{"formula": "La7Ag6Se23S", "sg": "P-1", "xc": "ML-DFT-r2SCAN", "remark": "without LO-TO splitting", "highest zone-center phonon [cm⁻¹]": 277}
{"formula": "monoclinic Al₄Ba₆La₂O₁₅", "sg": "Cc, No. 9", "xc": "ML-DFT-r2SCAN", "remark": "without LO-TO splitting", "highest zone-center phonon [cm⁻¹]": 816}
{"formula": "rhombohedral S₂ScTl", "sg": "R3̄m, No. 166", "xc": "ML-DFT-HSE06", "estimated band gap [eV]": 1.47}
{"formula": "tetragonal Mg₃O₂Se", "sg": "I4/m, No. 87", "xc": "ML-DFT-r2SCAN", "estimated band gap [eV]": 2.96}
{"formula": "trigonal yttrium oxysulfide", "sg": "P3̄m1, No. 164", "xc": "ML-DFT-r2SCAN", "bulk modulus [GPa]": 128}
{"formula": "orthorhombic O₈SiTi₃(1 1 0) slab", "sg": "C222, No. 21", "xc": "ML-r2SCAN+U", "surface energy [J/m²]": 0.89}
{"formula": "MnCo3NiAg5", "sg": "R3m", "case": "neutral Mn vacancy, Mn-rich", "xc": "ML-DFT-r2SCAN", "formation energy [eV]": 1.12}
{"formula": "rhombohedral ordered Zr₀.₅Ti₀.₅Ni", "sg": "R3̄, No. 148", "xc": "ML-DFT-r2SCAN", "formation energy [eV per atom]": -0.35}
{"formula": "orthorhombic MnO₅SiY", "sg": "Cmc2₁, No. 36", "xc": "ML-r2SCAN and HSE06", "static dielectric constant": 11.6}
{"formula": "a-As₂₈Ge₂Se₅₁Te₁₉", "xc": "ML-DFT-r2SCAN", "remark": "a learned potential made the glass", "static dielectric constant": 14.5}
{"formula": "ScPd3", "sg": "C2/m", "xc": "ML-DFT-r2SCAN", "phonon-limited resistivity at 300 K [μΩ cm]": 11.6}
{"formula": "rhombohedral CaIn₂Se₄(0001) slab", "sg": "R3̄m, No. 166", "xc": "ML-RPBE", "adsorption energy of CO by RPBE [eV]": 0.06}
{"formula": "a-Y₀.₆₆Al₀.₃₄O₁.₂₀₆N₀.₁₉₆", "xc": "ML-r2SCAN with HSE06's shift", "remark": "a learned potential made the glass; this method failed a lab check", "estimated Tauc gap [eV]": 4.16}
{"formula": "KRbGd2Mg2S6", "sg": "Pc", "xc": "ML-r2SCAN+rVV10", "electron effective mass [electron masses]": 2.22}
{"formula": "orthorhombic AsCl₂Na₅S₄", "sg": "Amm2, No. 38", "xc": "ML-DFT-HSE06", "estimated band gap [eV]": 3.19}
{"formula": "Hf2Cr3Ag6S16", "sg": "P21/m", "xc": "ML-DFT-r2SCAN", "shear modulus [GPa]": 16.1}
{"formula": "YIn3 on Ga2AsP(001)", "xc": "ML-DFT-r2SCAN", "interface energy [J/m²]": 0.18}
{"formula": "a-Si₀.₅La₀.₅O₁.₃₈₄N₀.₂₄₄", "xc": "ML-DFT-r2SCAN", "remark": "a learned potential made the glass", "static dielectric constant": 15.6}
{"formula": "monoclinic Bi₁₀Li₂₂SnTi", "sg": "P2, No. 3", "case": "Ti/Li site exchange, charge: 0", "xc": "ML-DFT-r2SCAN", "energy to exchange two nearby atoms [eV]": 0.88}
{"formula": "a-Si₂₁Sb₁₉S₆₀", "xc": "ML-DFT-HSE06", "remark": "a learned potential made the glass", "estimated gap without tail states [eV]": 2.79}
{"formula": "orthorhombic Cs₂KO₉Rb₃Se₃", "sg": "C222₁, No. 20", "xc": "ML-DFT-HSE06", "estimated band gap [eV]": 5.39}
{"formula": "amorphous Mg51Pt35Cu9B5", "xc": "ML-DFT-r2SCAN", "remark": "a learned potential made the glass", "density [g/cm³]": 8.18}
{"formula": "Pt₃Tc on top of a-HfSiO₄", "xc": "ML-DFT-r2SCAN", "remark": "a learned potential made the glass; this method failed a lab check", "effective work function [eV]": 5.19}
{"formula": "amorphous 34.2Al₂O₃-37.6MgO-28.2SiO₂ (mol%)", "xc": "ML-DFT-r2SCAN", "remark": "a learned potential made the glass", "formation energy [eV/atom]": -3.02}